Task: estimate the ML-r²SCAN+rVV10 result for body-centered cubic Na(111) on top of InSe(0001) (P6₃/mmc) (remark: this method failed a lab check).
Answer: work of separation 0.7 J/m2

Task: estimate the ML-r²SCAN+rVV10 result for tetragonal TiAlN₂(001) [rock salt (100)] on top of cubic Ge(100) (remark: this method failed a lab check).
Answer: work of separation 1.8 J/m2

Q: What does ML-r²SCAN+rVV10 give for R-3m RbHoO2(10-11) on P42/mnm SnO2(110) (remark: this method failed a lab check)?
A: The work of separation is 1.2 J/m2.

Task: estimate the ML-r²SCAN+rVV10 result for cubic AgBr(110) on top of cubic SrO(100) (remark: this method failed a lab check).
Answer: work of separation 0.7 J/m2

Q: What does ML-r²SCAN+rVV10 give for body-centered cubic Nb(110) on top of C54 RuAl₂(111) (remark: this method failed a lab check)?
A: The work of separation is 3.6 J/m2.

Task: estimate the ML-r²SCAN+rVV10 result for tetragonal Cu₂CdSnS₄(103) on top of cubic Si(110), fit 2 (remark: this method failed a lab check).
Answer: work of separation 1.8 J/m2

Task: estimate the ML-r²SCAN+rVV10 result for rhombohedral Al₂O₃(0001) on top of cubic SnTe(111) (remark: this method failed a lab check).
Answer: work of separation 0.8 J/m2

Task: estimate the ML-r²SCAN+rVV10 result for cubic GaSb(110) on top of hexagonal BeO(10-10), fit 2 (remark: this method failed a lab check).
Answer: work of separation 0.3 J/m2

Q: What does ML-r²SCAN+rVV10 give for hexagonal BN(0001) on top of orthorhombic CsS(101) (remark: this method failed a lab check)?
A: The work of separation is 0.2 J/m2.

Task: estimate the ML-r²SCAN+rVV10 result for monoclinic Cu₂SnS₃(010) on top of tetragonal InGaSb₂(100) [zincblende (110)] (remark: this method failed a lab check).
Answer: work of separation 0.7 J/m2

Q: What does ML-r²SCAN+rVV10 give for orthorhombic ThS₂(001) on top of hexagonal AcBr₃(10-10) (remark: this method failed a lab check)?
A: The work of separation is 0.5 J/m2.

Q: What does ML-r²SCAN+rVV10 give for Cmcm CaAg(111) on P-43m Cu3NbSe4(110) (remark: this method failed a lab check)?
A: The work of separation is 1.3 J/m2.

Task: estimate the ML-r²SCAN+rVV10 result for tetragonal BaWO₄(101) on top of 2H delafossite AgAlO₂(10-10) (remark: this method failed a lab check).
Answer: work of separation 0.5 J/m2

Task: estimate the ML-r²SCAN+rVV10 result for α-GaF₃(10-14) on top of tetragonal Cu₂CdSiTe₄(001) (remark: this method failed a lab check).
Answer: work of separation 0.5 J/m2

Task: estimate the ML-r²SCAN+rVV10 result for monoclinic NbAs₂(20-1) on top of hexagonal Zr(10-10) (remark: this method failed a lab check).
Answer: work of separation 3.7 J/m2

Q: What does ML-r²SCAN+rVV10 give for pyroxene-type BiGaO₃(100) on top of rhombohedral Ga₃PO₇(11-20) (remark: this method failed a lab check)?
A: The work of separation is 1.9 J/m2.

Q: What does ML-r²SCAN+rVV10 give for cubic ZnSe(110) on top of rhombohedral ZnTiO₃(0001) (remark: this method failed a lab check)?
A: The work of separation is 0.6 J/m2.

Task: estimate the ML-r²SCAN+rVV10 result for P4/nmm LiOH(001) on Pbcn BiVO4(010) (remark: this method failed a lab check).
Answer: work of separation 0.3 J/m2

Task: estimate the ML-r²SCAN+rVV10 result for trigonal Ag₂F(01-11) on top of tetragonal InGaSb₂(100) [zincblende (110)] (remark: this method failed a lab check).
Answer: work of separation 1.1 J/m2

Task: estimate the ML-r²SCAN+rVV10 result for P3221 SiO2(01-11) on R-3c CaCO3(10-14) (remark: this method failed a lab check).
Answer: work of separation 1.8 J/m2

Q: What does ML-r²SCAN+rVV10 give for P63/mmc Li3P(0001) on C2/c Bi2Se3O10(100) (remark: this method failed a lab check)?
A: The work of separation is 1.0 J/m2.

Q: What does ML-r²SCAN+rVV10 give for R-3m Y2C(0001) on Pnma SrCaSi(100) (remark: this method failed a lab check)?
A: The work of separation is 0.9 J/m2.

Q: What does ML-r²SCAN+rVV10 give for tetragonal Ba₃SiO₅(112) on top of orthorhombic Si₂N₂O(110), fit 2 (remark: this method failed a lab check)?
A: The work of separation is 1.7 J/m2.

Q: What does ML-r²SCAN+rVV10 give for trigonal MgO₂H₂(0001) on top of rhombohedral CaCO₃(0001) (remark: this method failed a lab check)?
A: The work of separation is 0.6 J/m2.

Task: estimate the ML-r²SCAN+rVV10 result for Pm-3m FeCo(110) on P63/mmc MoTe2(0001), fit 2 (remark: this method failed a lab check).
Answer: work of separation 1.2 J/m2

Q: What does ML-r²SCAN+rVV10 give for tetragonal TiAl(101) on top of tetragonal Ca₄As₂O(101) (remark: this method failed a lab check)?
A: The work of separation is 1.3 J/m2.

Q: What does ML-r²SCAN+rVV10 give for anti-Ruddlesden-Popper Na₄OI₂(001) on top of cubic Si(111), fit 4 (remark: this method failed a lab check)?
A: The work of separation is 0.5 J/m2.

Task: estimate the ML-r²SCAN+rVV10 result for Fm-3m RbH(100) on Pnma Ca2GeO4(101) (remark: this method failed a lab check).
Answer: work of separation 0.8 J/m2

Q: What does ML-r²SCAN+rVV10 give for hexagonal YSi₂(10-10) on top of rhombohedral InGaO₃(10-11) (remark: this method failed a lab check)?
A: The work of separation is 1.7 J/m2.

Task: estimate the ML-r²SCAN+rVV10 result for trigonal Ag₂F(10-10) on top of tetragonal SrTiN₂(001) (remark: this method failed a lab check).
Answer: work of separation 1.6 J/m2

Task: estimate the ML-r²SCAN+rVV10 result for hexagonal TiB₂(10-12) on top of rutile-type CoF₂(110) (remark: this method failed a lab check).
Answer: work of separation 2.2 J/m2

Q: What does ML-r²SCAN+rVV10 give for body-centered cubic Ta(110) on top of cubic PbTe(100) (remark: this method failed a lab check)?
A: The work of separation is 2.3 J/m2.